crystal & symmetry & case & method & work function [eV] \\
\hline
SeCo$_{2}$ & I4$_{1}$/amd & (116)-oriented surface & ML-r²SCAN & 4.65 \\
Mg4AgIn5 & P4/mmm & (201) surface & ML-r²SCAN & 3.89 \\
Au$_{4}$Rh$_{2}$GaMgY$_{5}$Ca$_{2}$ & I-4m2 & (001)-oriented surface & ML-r²SCAN & 2.91 \\
HfSc$_{2}$B & P6$_{3}$/mmc & (10-11)-oriented surface & ML-r²SCAN & 3.36 \\
Zr$_{4}$CLi & Imma & (001)-oriented surface & ML-r²SCAN & 3.45 \\
TiNi4Zn & F-43m & (110) surface & ML-r²SCAN & 4.40 \\
CoTi$_{8}$C$_{4}$ & C2/m & (010)-oriented surface & ML-r²SCAN & 3.44 \\
CoGeBe$_{2}$ & Fm-3m & (331)-oriented surface & ML-r²SCAN & 4.64 \\
CeRh$_2$Ge$_2$ & #139 & (103) surface plane & ML-r²SCAN & 4.00 \\
Cu$_{3}$RhLa$_{3}$ & Cmcm & (100)-oriented surface & ML-r²SCAN & 2.81 \\
Ca3Sr4 & Immm & (001) surface & ML-r²SCAN & 2.61 \\
Rh$_{2}$CaGe$_{2}$ & P4/nmm & (201)-oriented surface & ML-r²SCAN & 3.91 \\